Mg$_{2}$Pd$_{2}$In (space group P4/mbm) was studied in ML-r2SCAN meta-GGA, where its plasma frequency equals 5.94 eV.

Within ML-r2SCAN meta-GGA, the (11-21) surface of Co15Au2Pd (space group P-62m) is found to have a surface energy of 1.94 J/m2.

Within ML-GGA-PBEsol, the (061) surface of Sr5Sm2Rh (space group Cmcm) is found to have a work function of 2.68 eV.

Ba$_{3}$La$_{2}$BH$_{3}$O$_{6}$ (space group P-1) was studied in ML-DD-r2SCANH with spin-orbit coupling, where its predicted band gap equals 5.48 eV.